Calculated results with some random noise added

According to approximate HSE06, the In_Hf-F_i complex in m-HfO2 (remark: In_Hf–F_i can rearrange into a lower defect; F_i can rearrange into a lower defect) has a pair binding energy (In_Hf(-1) + F_i(-1) → In_Hf–F_i(-2)) of -0.02 eV. At the approximate HSE06 level, a vacant O site beside Ca at a La site in rhombohedral LaAlO3 shows a binding energy (positive if they attract) (Ca_La(0) + v_O(+2) → Ca_La–v_O(+2)) of 0.52 eV. According to approximate HSE06, substitutional N on the O site directly beside Ge at a site normally held by Y in cubic Y2O3 (space group Ia-3) has a charge-neutral pair binding energy of 3.35 eV. At the approximate HSE06 level, a Li atom occupying a Ga site paired with substitutional Mn on the Ga sublattice in wurtzite GaN (space group P63mc) shows a pair binding energy (Li_Ga(-1) + Mn_Ga(+1) → Li_Ga–Mn_Ga(0)) of 1.91 eV. According to approximate HSE06, the Al_Zn-V_In pair in InGaZnO4 (space group P2/m) (an ordered alloy) (remark: Al_Zn–v_In can rearrange into a lower defect) has a (-1/-2) level measured from the valence band maximum of 1.51 eV. At the approximate HSE06 level, S vacancy in zinc-blende ZnS shows a -1/-2 level relative to the VBM of 3.08 eV. At the approximate HSE06 level, substitutional silver on the zinc sublattice next to a missing oxygen atom in wurtzite ZnO (space group P63mc) shows a +1/-1 level, VBM-referenced of 1.92 eV. According to approximate HSE06, the nearest-neighbour configuration of one H atom in an interstitial position and interstitial H in 2H-WSe2 (space group P63/mmc) has a neutral binding energy of 1.32 eV. At the approximate HSE06 level, the 0 state of interstitially diffusing Ni in GaAs (space group F-43m) (zinc-blende) shows an activation energy for migration (in all three dimensions) of 0.1 eV. According to approximate HSE06, substitutional Si on the In site directly beside Zr on the In sublattice in bixbyite In2O3 has a complex binding energy, Si_In(+1) + Zr_In(+1) → Si_In–Zr_In(+2) of 0.04 eV. According to approximate HSE06, B substituting for C next to Mg substituting for C in diamond (C) has a transition level above valence band (-1/-2) of 4.24 eV. According to approximate HSE06, yttrium in place of one aluminum atom beside a Li_Al substitution in wurtzite AlN has a charge-neutral pair binding energy of 0.47 eV. According to approximate HSE06, the F_i defect as a nearest neighbour of an interstitial F atom in 4H-SiC (remark: the host may rearrange around F_i–F_i(+2)) has a binding energy (positive if they attract) (Fermi level at the valence band's top) of 1.48 eV. According to approximate HSE06, a nearest-neighbor pair of a Si_B substitution and Al at a B site in hexagonal BN has a E(0/-1) − E_VBM of 3.71 eV. At the approximate r2SCAN level, Pt migration by the interstitial mechanism in LiTaO3 (space group R3c) (rhombohedral, charge +2) shows a diffusion barrier (in all three dimensions) of 1.48 eV. According to approximate HSE06, an interstitial H atom paired with an interstitial O atom at nearest-neighbour distance in diamond cubic Si (space group Fd-3m) has a binding energy (positive if they attract) (H_i(-1) + O_i(0) → H_i–O_i(-1)) of 0.56 eV. At the approximate HSE06 level, one Ge atom in place of a host Zr atom and N substituting for O side by side in monoclinic ZrO2 shows a +4/+3 thermodynamic level below the CBM of 4.13 eV. At the approximate HSE06 level, the first-neighbour pair formed by P substituting for Ge and a single O vacancy in quartz-type GeO2 (remark: P_Ge–v_O(0) is lower with its parts further apart) shows a position of the +1/0 level above the VBM of 4.5 eV. At the approximate HSE06 level, Li on Ga's site next to Sn on Ga's site in β-Ga2O3 shows a binding energy of the +2 complex of -0.15 eV. According to approximate HSE06, the 0 state of Cu on interstitial sites in Si2N2O (space group Cmc21) (orthorhombic, unpaired electrons: 1) has a migration barrier (along [0 0 1]) of 0.09 eV. According to approximate HSE06, Hf in place of one Si atom next to S on the O site in α-quartz SiO2 (remark: some electrons of Hf_Si–S_O(-2) may be the host's own; the host may rearrange around Hf_Si–S_O(-2)) has a thermodynamic 0/-2 level above the valence band of 7.18 eV. At the approximate HSE06 level, an interstitial F atom immediately neighbouring H at an interstitial site in fluorite CaF2 shows a binding energy (positive if they attract) (F_i(-1) + H_i(+1) → F_i–H_i(0)) of 1.58 eV. At the approximate HSE06 level, the F_S-H_i complex in bulk 2H-MoS2 shows an energy lowering upon pairing, F_S(0) + H_i(-1) → F_S–H_i(-1) of 1.38 eV. At the approximate HSE06 level, the 1NN complex of an interstitial O atom with a single Al atom replacing Si in β-Si3N4 shows a binding energy (positive if they attract) (Al_Si(0) + O_i(0) → Al_Si–O_i(0)) of 0.12 eV.